Calculated results with some random noise added

formula  space group  system  theory  remark  result
alpha-quartz silica  -  pair made of the Cu interstitial and Si-site Ga  approximate HSE06 hybrid DFT  -  transition level ε(+1/0) measured from the VBM 2.89 eV
4H-SiC  P63mc  As on Si's site next to N on C's site  approximate HSE06 hybrid DFT  -  pair binding energy ((As_{Si}-N_{C})[0] formed from As_{Si}[+1] + N_{C}[+1] + 2 e⁻, isolated defects minus complex) 1.8 eV
h-boron nitride  #194  pair made of B-site Si and B-site C  approximate HSE06 hybrid DFT  -  transition level ε(0/-1) measured from the VBM 5.17 eV
zircon-type hafnium silicate  -  pair made of Si-site P and Si-site P  approximate HSE06 hybrid DFT  some electrons of P_Si–P_Si(-4) may be the host's own; P_Si–P_Si(-4) may not be converged; some electrons of P_Si–P_Si(-6) may be the host's own; P_Si–P_Si(-6) may not be converged; the host may rearrange around P_Si–P_Si(-6)  transition level ε(-4/-6) measured from the VBM 6.61 eV
β-gallium(III) oxide  -  pair made of Ga-site Li and Ga-site Be  approximate HSE06 hybrid DFT  -  pair binding energy ((Be_{Ga}-Li_{Ga})[-2] formed from Be_{Ga}[-1] + Li_{Ga}[-1], isolated defects minus complex) -0.1 eV
diamond cubic silicon  -  In substitutional  approximate HSE06 hybrid DFT  -  transition level ε(0/-1) measured from the VBM 0.49 eV
monoclinic hafnia  #14  pair made of Hf-site W and Hf-site Sc  approximate HSE06 hybrid DFT  -  pair binding energy (Fermi energy at mid-gap, isolated defects minus complex) 0.6 eV
bixbyite yttria  -  diffusion of interstitial S, charge state -2  approximate HSE06 hybrid DFT  In r2SCAN a form with the displaced host atom further from the guest, or the host further rearranged, lies up to 1.1 eV below the lowest compact form  migration barrier for 3D percolation 1.64 eV
hexagonal gallium nitride  -  pair made of Ga-site Li and Ga-site Li  approximate HSE06 hybrid DFT  the host may rearrange around Li_Ga–Li_Ga(0); the host may rearrange around Li_Ga–Li_Ga(-1)  transition level ε(0/-1) measured from the VBM 1.51 eV
A-type lanthana  -  pair made of La-site Si and O-site N  approximate HSE06 hybrid DFT  N_O–Si_La(+5) may not be converged  transition level ε(+5/+3) measured from the VBM 1.81 eV
w-aluminum nitride  -  pair made of a N vacancy and Al-site Ge  approximate HSE06 hybrid DFT  Ge_Al–v_N(+4) may not be converged; at or just beyond a band edge in HSE06  transition level ε(+4/+3) measured down from the CBM 5.4 eV
corundum (aluminum oxide)  -  pair made of an O vacancy and Al-site C  approximate HSE06 hybrid DFT  C_Al–v_O(-1) can rearrange into a lower defect; C_Al–v_O can rearrange into a lower defect  transition level ε(+1/-1) measured from the VBM 4.96 eV
InGaZnO4  P2/m  vacancy of O next to a vacancy of O, an ordered alloy  approximate HSE06 hybrid DFT  v_O–v_O(+4) may not be converged  transition level ε(+4/+2) measured from the VBM 1.9 eV
rhombohedral perovskite LAO  -  pair made of the H interstitial and a La vacancy  approximate HSE06 hybrid DFT  v_La–H_i(-4) is lower with its parts further apart; at or just beyond a band edge in HSE06  transition level ε(-2/-4) measured from the VBM 4.98 eV
HZO  #7  pair made of Hf-site Mg and Hf-site Ga, ordered alloy structure  approximate HSE06 hybrid DFT  the host may rearrange around Ga_Hf–Mg_Hf(0); the host may rearrange around Mg_Hf(0)  pair binding energy (neutral defects, isolated defects minus complex) 1.03 eV